Formula; Symmetry; Theory; Estimated band gap [eV]
LiSbS₂; R3̄; ML-HSE06; 2.07
SrAcCuS3; Cmcm; ML-HSE06; 2.47
Gd₂Pd₂O₇; Fd3̄m; ML-HSE06; 2.35
Cu₂CdO₃; I4̄m2; ML-HSE06; 2.20
CdZn₄Se₄S; I4̄; ML-DD-r2SCANH with spin-orbit coupling; 2.66
Sn₈Se₃S₁₀O₃; Cc; ML-DD-RSH-CAM with spin-orbit coupling; 2.03
HfFe₂B₂; I4/mmm; ML-HSE06; 0.00
Ni2MnGeO6; P-1; ML-HSE06; 2.75
RaMg₃Te₂H₄; Imm2; ML-HSE06; 3.15
La₉Y₃C₄S₂; I4̄3m; ML-HSE06; 0.00
Rb₂Hg(TcO₃)₂; R3̄m; ML-HSE06; 2.57
InGeSe₃; C2/m; ML-HSE06+D3; 1.06
Tl₂ThSeS₂; P2₁/m; ML-G0W0 with spin-orbit coupling; 2.50
NiFeTeSe6; P42nm; ML-HSE06; 0.00
LiNi₂GaF₈; P6̄; ML-HSE06; 6.13
LiAgAl2Te4; I-4; ML-DD-r2SCANH with spin-orbit coupling; 2.95
KSnH₃S; C2/m; ML-HSE06; 3.51
Cu2MnSnTe3Se; Cmm2; ML-GW (G0W0 from HSE06); 0.75
C₂₆H₂₄MgF₂N₄O₈; P1̄; ML-HSE06; 3.95
LaWN3; P1; ML-HSE06; 1.67
La₃MgCo₁₂As₄₈Rh₄; C2; ML-DD-r2SCANH with spin-orbit coupling; 0.29
KZn2InSe4; Pc; ML-HSE06; 2.21
La₂BN₃; C2/m; ML-HSE06; 1.89
Na₄NpSe₅; I4/m; ML-HSE06+D3; 1.13